Neural-network predictions for known or invented materials (not calculations).

Ni(111) on NaTaO3(010) (orthorhombic perovskite structure)
functional: ML-r2SCAN+rVV10 with HSE06 band edges
φ_Bn: 0.51 eV

Eu1 K1 P1 Se4 in P2₁/m
functional: ML-HSE06
estimated E_gap: 1.49 eV

Hf5Cu in P6/mmm, (11-20) surface
functional: ML-r2SCAN
surface energy γ: 1.96 J m⁻²

La in P63/mmc, dilute Sn solute
functional: ML-r2SCAN
impurity solution energy relative to its pure element: -1.78 eV

In2 Pd1 Sc1 in Cmcm
functional: ML-r2SCAN
ρ(300 K): 27.3 micro-ohm cm

Zr5Sc5Mn2Al9 in P-1
functional: ML-r2SCAN
compression modulus: 93 GPa

Y3CuGe3 in C2/m
functional: ML-r2SCAN
ρ(300 K): 72 micro-ohm cm

Co1 Cr1 Cu3 W2 in Cmcm, (001) face
functional: ML-r2SCAN
surface energy γ: 2.24 J m⁻²

As1 I2 Sb1 Zn4 in I4̄2m
functional: ML-HSE06
estimated E_gap: 1.92 eV

CaLa2LuAl4Ga4 in P-6m2, (10-10) surface
functional: an ML model of the study of adsorption in HSE06+D4 (starting from r2SCAN's structures)
HSE06-D4 adsorption energy of OH: -2.18 eV

La2Ni3 on InAlAs2(001)
functional: ML-r2SCAN
interfacial energy: -1.68 J m⁻²

Pt2IrO6 in Cmmm, (100) surface
functional: an ML model of the study of adsorption in HSE06 (starting from r2SCAN+rVV10's structures)
oxygen adsorption energy calculated with the HSE06 hybrid functional: 2.86 eV

Sn impurity in Ta at T = 900 K
functional: ML-r2SCAN
intergranular segregation free energy: -0.43 eV

RhGe on InGaP2(001)
functional: ML-r2SCAN
interfacial energy: 0.83 J m⁻²

LaZnSbO in P4/nmm, Sb and Zn on each other's sites, charge: 0
functional: ML-r2SCAN
energy required to interchange two atoms on nearby lattice sites: 3.48 eV

BaGeO₃ (barium germanate) in C2/c, substitutional Cl on the O site, at the defect's most favorable μ limit
functional: ML-r2SCAN with HSE06 band edges
remark: further charges may be stable
formation energy for E_F in the middle of the band gap: 1.36 eV